Q: What does ML-r2SCAN+rVV10 give for Ga5GeAs3Te in No. 1 (at 300 K)?
A: The isotopically pure lattice thermal conductivity is 16.2 W/(m K).

Q: What does ML-DFT-r2SCAN give for BiAmRbCsO4 in No. 2 (at 300 K)?
A: The isotopically pure lattice thermal conductivity is 1.20 W/(m K).